# Estimates from a network trained on simulations for real and hypothetical materials

We ran ML-r2SCAN on Zr3O in Cmcm and found that its absorptive part ε$_2$ of the interband dielectric function averaged from 800 to 2500 nm is 33.2.